Output of a DFT surrogate for materials that may not exist.

formula & symmetry & case & theory & migration barrier [eV] \\
\hline
FeP2O6 & Pbcn & Fe interstitial migration, ion charge: 2, path: the easiest & ML-r2SCAN+U on a learned potential's paths & 1.67 \\
PdHg2 & P4/mmm & Pd vacancy (v_Pd) diffusion, path: the easiest & ML-r2SCAN on a learned potential's paths & 1.03 \\
Li2MnGeTe4 & I-4 & Li vacancy (v_Li) diffusion, path: the easiest & ML-r2SCAN+rVV10 on a learned potential's paths & 0.48 \\
Hf3SnO8 & P-1 & O vacancy (v_O) diffusion, ion charge: -2, path: the easiest & ML-r2SCAN on a learned potential's paths & 0.89 \\
CuMnO3 & R-3 & Cu vacancy (v_Cu) diffusion, ion charge: 2, path: the easiest & ML-HSE06 on a learned potential's paths & 1.18 \\
Y4Zn(CN2)4F2 & Pm & F migration by the vacancy mechanism, charge: -1, path: the easiest & ML-r2SCAN on a learned potential's paths & 1.65 \\
P2O5 & P21/m & O vacancy (v_O) diffusion, ion charge: -2, path: the easiest & ML-r2SCAN+rVV10 on a learned potential's paths & 0.89 \\
AgPb5Cl11 & C2/m & Ag vacancy (v_Ag) diffusion, ion charge: 1, path: the easiest & ML-r2SCAN+rVV10 on a learned potential's paths & 1.05 \\
LiSbO3 & R3c & Li vacancy (v_Li) diffusion, ion charge: 1, path: the easiest & ML-r2SCAN on a learned potential's paths & 1.77 \\
Mg3WN4 & Pmn21 & Mg migration by the vacancy mechanism, charge: 2, path: the easiest & ML-HSE06 on a learned potential's paths & 1.24 \\
SrNi(MoO4)2 & R-3 & Sr vacancy (v_Sr) diffusion, ion charge: 2, path: the easiest & ML-r2SCAN+U on a learned potential's paths & 2.30 \\
LaYbO3 & P63cm & La vacancy (v_La) diffusion, ion charge: 3, path: the easiest & ML-r2SCAN on a learned potential's paths & 2.41 \\